# Predictions of a model fitted to DFT

With ML-HSE06 hybrid DFT, we obtain for ScCuCl₄ (No. 14) an estimated E_gap of 3.22 eV.
With ML-HSE06 hybrid DFT, we obtain for ScO₂ (No. 2) an estimated E_gap of 5.19 eV.
Calculations on Hf₂Ag₃HO₆ (No. 8) with ML-HSE06 hybrid DFT yield an estimated E_gap of 2.94 eV.
Calculations on V₂MoO₆ (No. 136) with ML-HSE06 hybrid DFT yield an estimated E_gap of 1.19 eV.
With ML-GW (G₀W₀@r2SCAN), we obtain for ordered RbGeTa₀.₅Nb₀.₅O₅ (No. 7) an estimated E_gap of 5.80 eV.
Calculations on Ra₆Lu₂W₃O₁₈ (No. 166) with ML-HSE06 hybrid DFT yield an estimated E_gap of 4.13 eV.
Calculations on Os₄GeGa₇ (No. 1) with ML-HSE06 hybrid DFT yield an estimated E_gap of 0.84 eV.
With ML-HSE06 hybrid DFT, we obtain for SrBi₂TiO₄ (No. 2) an estimated E_gap of 0.00 eV.
Calculations on In₆Co₃P₄Se (No. 119) with ML-HSE06 hybrid DFT yield an estimated E_gap of 0.00 eV.
Calculations on Sr₂NiHfS₅ (No. 36) with ML-HSE06 hybrid DFT yield an estimated E_gap of 1.36 eV.
With ML-HSE06 hybrid DFT, we obtain for Sr₂LuPaO₆ (No. 14) an estimated E_gap of 5.41 eV.
With ML-HSE06 hybrid DFT, we obtain for GeNbMoTe4 (Pbcm) an estimated E_gap of 0.66 eV.
With ML-HSE06 hybrid DFT, we obtain for CaCuF₄ (No. 109) an estimated E_gap of 4.92 eV.
Calculations on BaSrAu4O8 (I-4) with ML-DD-RSH-CAM with spin-orbit coupling yield an estimated E_gap of 4.13 eV.
With ML-HSE06 hybrid DFT, we obtain for Ba₄OI₆ (No. 186) an estimated E_gap of 4.81 eV.
With ML-HSE06 hybrid DFT, we obtain for Ba2Zn4AuF25 (I222) an estimated E_gap of 2.29 eV.
With ML-DD-RSH-CAM with spin-orbit coupling, we obtain for Sr₄Bi₂O (No. 14) an estimated E_gap of 1.15 eV.
Calculations on BaLa₃MgAlO₈ (No. 38) with an ML model of an optimally tuned hybrid with spin-orbit coupling yield an estimated E_gap of 4.85 eV.
With ML-HSE06 hybrid DFT, we obtain for C13H14ClBr3O2 (P21) an estimated E_gap of 4.61 eV.
Calculations on ZnAl₂SiF₁₂ (No. 148) with ML-HSE06 hybrid DFT yield an estimated E_gap of 9.24 eV.
Calculations on Sr₇In(BO₃)₆ (No. 148) with ML-HSE06 hybrid DFT yield an estimated E_gap of 0.00 eV.
With ML-HSE06 hybrid DFT, we obtain for ordered K₀.₅Na₀.₅SmO₂ (No. 194) (remark: 4f levels left out) an estimated E_gap of 5.26 eV.
Calculations on Mg₄BiGe₁₁Se₂₄ (No. 149) with ML-HSE06 hybrid DFT yield an estimated E_gap of 0.00 eV.
Calculations on Ra₂ZnOsTe₆ (No. 225) with ML-HSE06 hybrid DFT yield an estimated E_gap of 0.00 eV.
With ML-HSE06 hybrid DFT, we obtain for Sr3SbBO3 (P63/mmc) an estimated E_gap of 2.96 eV.
Calculations on NaBi4Ag3W8O32 (P-1) with ML-HSE06 hybrid DFT yield an estimated E_gap of 3.57 eV.
Calculations on NaAg₂AlF₆ (No. 148) with ML-HSE06 hybrid DFT yield an estimated E_gap of 4.48 eV.
Calculations on MgBeH₄ (No. 72) with ML-HSE06 hybrid DFT yield an estimated E_gap of 5.16 eV.
Calculations on La₄O₄SeSr₂ (No. 38) with ML-HSE06 hybrid DFT yield an estimated E_gap of 0.00 eV.
With ML-HSE06 hybrid DFT, we obtain for Ca₂GaO₃I (No. 129) an estimated E_gap of 3.51 eV.
With ML-GW (G₀W₀@r2SCAN), we obtain for C₉H₈ClCoN₃O₃ (No. 9) an estimated E_gap of 3.37 eV.
With ML-evGW0, we obtain for ZnF2 (Fm-3m) an estimated E_gap of 9.00 eV.